Estimated by a model fitted to DFT

## 4H-SiC (space group P63mc), Mg_C-Ti_Si pair
ML-HSE06 results
remark: shallow levels aren't counted
ε(0/-1) referenced to the valence band edge: 1.62 eV

## bulk 2H-WSe2, Cd_W-P_Se pair
surrogate HSE06 results
remark: shallow levels aren't counted
position of the 0/-1 level above the VBM: 0.31 eV

## theta-Al2O3, Ga_Al-Mn_Al complex
ML-estimated HSE06 results
remark: shallow levels aren't counted
energy of the 0/-1 transition above the valence band top: 3.24 eV

## cubic Sc2O3 (space group Ia-3), nearest-neighbour configuration of W at a site normally held by Sc and Na at an interstitial site
estimated HSE06 results
remark: shallow levels aren't counted
thermodynamic +1/0 level above the valence band: 4.74 eV

## Hf0.5Zr0.5O2 in hafnia's polar orthorhombic form, with Hf and Zr in alternate (001) planes, nearest-neighbour pair of the V_Hf defect and Mg occupying one Hf site
ML-predicted HSE06 results
remark: shallow levels aren't counted
ε(-3/-4) above the valence band maximum: 2.1 eV

## monoclinic HfO2, P_O-Ta_Hf pair
ML-estimated HSE06 results
remark: shallow levels aren't counted
thermodynamic +4/+2 level above the valence band: 2.1 eV

## orthorhombic Si2N2O, complex of Sr substituting for Si and an extra, interstitial Ni atom
ML-predicted HSE06 results
remark: shallow levels aren't counted
ε(0/-1) above the valence band maximum: 2.26 eV

## alpha-quartz GeO2 (space group P3121), S on the O site paired with a Cr interstitial
surrogate HSE06 results
remark: shallow levels aren't counted
+1/0 level relative to the VBM: 4.03 eV

## bulk 2H-MoS2, nearest-neighbour pair of one C atom in an interstitial position and a single Re atom replacing Mo
estimated HSE06 results
remark: shallow levels aren't counted
+2/+1 level relative to the VBM: 0.18 eV

## h-BN (space group P63/mmc), extra Cu atom between lattice sites next to the B vacancy
ML-predicted HSE06 results
remark: shallow levels aren't counted
thermodynamic 0/-1 level above the valence band: 2.07 eV

## α-quartz SiO2 (space group P3221), Sn_Si-V_O complex
surrogate HSE06 results
remark: shallow levels aren't counted
thermodynamic charge transition level (0/-1) from the valence band: 6.23 eV

## 2H-AlN, Sc on Al's site next to Se on N's site
surrogate HSE06 results
remark: shallow levels aren't counted
+1/0 level, VBM-referenced: 4.93 eV

## crystalline InGaZnO4, with Ga and Zn ordered in rows, nearest-neighbor pair of a Lu atom occupying a Ga site and Be in place of one Ga atom
ML-HSE06 results
remark: shallow levels aren't counted
0/-1 level relative to the VBM: 0.89 eV

## wurtzite GaN, nearest-neighbour pair of Fe occupying one Ga site and substitutional Ag on the Ga site
estimated HSE06 results
remark: shallow levels aren't counted
(+1/0) level measured from the valence band maximum: 0.2 eV

## MgO (space group Fm-3m), As on Mg's site next to In on Mg's site
ML-estimated HSE06 results
remark: shallow levels aren't counted
location of ε(0/-1) above the valence band edge: 6.01 eV

## beta-Si3N4 (space group P6_3/m), vanadium interstitial complexed with a Si-on-N antisite
ML-predicted HSE06 results
remark: shallow levels aren't counted
(3+/2+) CTL above the VBM: 1.2 eV